Calculated results with some random noise added

- 4H-SiC, nearest-neighbor pair of a H_i interstitial and N at a C site: approximate HSE06 binding energy (positive if they attract) (Fermi level at the conduction band's bottom) 0.82 eV
- HfO2 (Pca21), Al_Hf substitutional defect in the first coordination shell of an empty O lattice site: approximate HSE06 binding energy (positive if they attract) (Al_Hf(0) + v_O(+2) → Al_Hf–v_O(+2)) 0.75 eV
- zinc-blende InP, Sn_In-V_In pair: approximate HSE06 (remark: Sn_In–v_In(0) can rearrange into a lower defect; Sn_In–v_In can rearrange into a lower defect; v_In can rearrange into a lower defect) binding energy (positive if they attract) (Sn_In(+1) + v_In(-1) → Sn_In–v_In(0)) 0.35 eV
- silicon, Te_Si-Si_i pair: approximate HSE06 (remark: the host may rearrange around Te_Si–Si_i(0)) binding energy in the neutral charge state 1.89 eV
- cubic BN, vacancy on the N site beside C in place of one B atom: approximate HSE06 (remark: C_B–v_N(-2) can rearrange into a lower defect; the host may rearrange around C_B–v_N(-2); C_B–v_N can rearrange into a lower defect; v_N can rearrange into a lower defect) binding energy (positive if they attract) (C_B(-1) + v_N(-1) → C_B–v_N(-2)) 3.4 eV
- wurtzite GaN, Fe substituting for Ga next to Mg on the Ga site: approximate HSE06 binding energy, neutral complex from neutral partners 0.57 eV
- alpha-quartz SiO2 (P3221), H_i defect immediately neighbouring the H interstitial: approximate HSE06 (remark: H_i–H_i(+2) is lower with its parts further apart) stabilization energy of the pair in H_i(+1) + H_i(+1) → H_i–H_i(+2) -1 eV
- alpha-Al2O3 (R-3c), complex of a Zr_Al substitution and a hydrogen interstitial: approximate HSE06 binding energy (positive if they attract) (Zr_Al(+1) + H_i(-1) → Zr_Al–H_i(0)) 1.95 eV